# Approximate values from a learned model for possibly hypothetical materials

Ag7Ge6Y4 (space group Im-3m) was studied in ML-DFT (r2SCAN), where its bulk modulus equals 91 GPa.